Output of a DFT surrogate for possibly hypothetical materials:

Crystal, Symmetry, Functional, Shear modulus [GPa]
Sr₂Zn₆Ge₃, P6̄2m, ML-DFT (r2SCAN), 42
CaCuSi₄O₁₀, P4/ncc, ML-DFT (r2SCAN), 41
CuMg₂AlS₄, Pmn2₁, ML-DFT (r2SCAN), 26
(CH4)8(CS2), C2, ML-r2SCAN+rVV10, 4.2
Li₄InAgIr₂, R3̄, ML-DFT (r2SCAN), 30
Y3U2O10, C2/m, ML-DFT (r2SCAN), 80
Ti₁₉Sn₃Bi₅, Imm2, ML-DFT (r2SCAN), 49
Mg₃Al₂Se₆, R3, ML-r2SCAN+U, 17
Ti₂RhIr, Cmmm, ML-DFT (r2SCAN), 84
Ti₃InC, Cmcm, ML-DFT (r2SCAN), 89
Mg₂Zr₂As₃Se₁₀, Pmma, ML-r2SCAN+rVV10, 18
La₁₄ScSn, P4/mmm, ML-DFT (r2SCAN), 17
Y₃MgPd₈, R3m, ML-DFT (r2SCAN), 44
Co₂ZrSn, P4/mmm, ML-DFT (r2SCAN), 81
Ta₂Sn₃, Cmce, ML-DFT (r2SCAN), 54
Bi₂Sn₂O₅, P2₁, ML-r2SCAN+rVV10, 20